1. P212121 As2O5(101) on P63mc CdSe(0001)A: ML-r²SCAN+rVV10 with HSE06 band edges barrier height for holes going from As2O5 to CdSe -2.29 eV
2. amorphous Al72Si23Zr5 oxide: ML-r2SCAN (remark: a learned potential made the glass) static dielectric constant 7.9
3. amorphous Sn15.3Hf8.3In8Te3.1O65.3: ML-r²SCAN+rVV10 (remark: a learned potential made the glass) Young modulus 118 GPa
4. Mn2Cu6Ag12F37 in P-62m: ML-r²SCAN+U+rVV10 predicted bandgap energy 0.00 eV
5. Ge2ON2 in Cmc21, (0 2 3) surface: ML-PBEsol ionization potential (IP) 6.50 eV
6. MgGaPuO6 in P-31c: ML-HSE06 predicted bandgap energy 2.86 eV
7. Rb3HTe2 in P21/c, (001) surface: ML-r²SCAN+rVV10 specific surface energy 0.22 J/m²
8. Ti2AlC in contact with AlGaN2(0001): ML-r²SCAN with HSE06 band edges (remark: this method failed a lab check) n-type Schottky barrier 1.71 eV
9. amorphous Co50Fe19B17Ta14: ML-r2SCAN (remark: a learned potential made the glass) per-atom formation energy -0.01 eV per atom
10. SrCa2Er2Ni4W3 in Fmmm: ML-r2SCAN shear modulus μ 30.8 GPa
11. InHf in Pm-3m: ML-r2SCAN predicted bandgap energy 0.00 eV
12. Y2Au3Tb in P63/mmc: ML-r2SCAN shear modulus μ 27.5 GPa
13. Sn2GaY in Cmcm, (0 0 1) surface: ML-r2SCAN electron work function 4.07 eV
14. amorphous germanium-silicon-tellurium (31 at.% Ge, 50 at.% Si and 19 at.% Te): ML-r²SCAN with HSE06's shift (remark: a learned potential made the glass; this method failed a lab check) predicted Tauc gap 0.76 eV
15. amorphous Al28.2Ge7.2Nb2.3O62.3: ML-r2SCAN (remark: a learned potential made the glass) static dielectric constant 9.4
16. Td-MoTe2–1L-α-In2Se3 (tetrahedral In down) interface: ML-r²SCAN+rVV10 with HSE06 band edges (remark: this method failed a lab check) n-type Schottky barrier 0.81 eV
17. VLaBa2O6 in P21/c, v_La center, in the growth limit that most favours this defect: ML-r²SCAN with HSE06 band edges (remark: further charges may be stable) E_form (EF at midgap) 1.32 eV
18. AgNaCl2 in R-3m: ML-r2SCAN r2SCAN electronic dielectric constant 3.12
19. Ti3Co on amorphous HfO2: ML-r2SCAN (remark: a learned potential made the glass) work of separation with slabs frozen at the interface geometry 3.77 J/m²
20. TaKF6 in R-3: ML-HSE06 predicted bandgap energy 8.76 eV
21. Am3Zr2TaP3Pt3 in Cmcm: ML-r2SCAN predicted bandgap energy 0.00 eV
22. SiPo3O8 in Ia-3: ML-HSE06 predicted bandgap energy 4.29 eV
23. MgCl2(0001)/SrSe(100) junction: ML-r²SCAN+rVV10 with HSE06 band edges barrier height for holes going from MgCl2 to SrSe -4.35 eV
24. TiPrO in P4/nmm, (1 0 1) surface: ML-r²SCAN+rVV10 specific surface energy 1.50 J/m²